Surrogate-model predictions

ML-predicted HSE06 run on CuAu-I ordered InGaAs2 in P-4m2, Al on Ga's site next to Ta on In's site, an ordered alloy (remark: shallow levels aren't counted) finished: (+2/+1) defect level above the top of the valence band = 0.34 eV
ML-predicted HSE06 run on HfO2 in Pca21, F on O's site next to Lu on Hf's site finished: association energy (energy cost of separating the pair) for (F_O-Lu_Hf)⁺¹ from F_O⁺¹ + Lu_Hf⁰ = 0.24 eV